Approximate values from a learned model for real and hypothetical materials (not calculations):

[ML-r²SCAN] glassy Cr-Co-Ga-Ta (18 at.% Co, 12 at.% Ga and 12 at.% Ta, balance Cr) (remark: a learned potential made the glass): formation energy relative to the pure elements = 0.3 eV per atom
[ML-r2SCAN+rVV10] amorphous Ni17La75Se8 (remark: a learned potential made the glass): formation energy relative to the pure elements = -0.3 eV per atom
[ML-r2SCAN+rVV10] Te-Se-Al-Ga glass (19 at.% Se, 16 at.% Al and 10 at.% Ga, balance Te) (remark: a learned potential made the glass): formation energy relative to the pure elements = -0.3 eV per atom
[ML-r2SCAN+rVV10] amorphous Te62H29N9 at 1.725 g/cm³ (remark: a learned potential made the glass): formation energy relative to the pure elements = 0.0 eV per atom